# Neural-network predictions

crystal & functional & remark & work of separation W_sep [J/m2] \\
\hline
Fm-3m PbS(110) on P21/m PbTi3O7(001) & ML-r2SCAN+rVV10 & this method failed a lab check & 0.69 \\